Estimates, from a fitted model

For each compound: ML-estimated lattice thermal conductivity [W m⁻¹ K⁻¹]; ML-estimated thermal conductivity [W/(m K)]
monoclinic Nd$_{2}$TeI (C2/m, No. 12), 2.55 9.1
Al$_{0.3}$B$_{0.7}$P, 92 63
HgSnAs$_{2}$ (mercury tin arsenide), 1.54 2.86
tetragonal SrFe$_{2}$Sb$_{2}$ (strontium iron antimonide) (I4/mmm, No. 139), 2.66 2.12
Ca$_{2}$MgAs$_{2}$ (calcium magnesium arsenide), 2.31 2.17
MgGeAs$_{2}$, 9.6 8.4
MnCu$_{2}$GeTe$_{4}$, 2.60 2.32
Nd0.85Fe3.8Co0.2Sb12, 1.20 1.45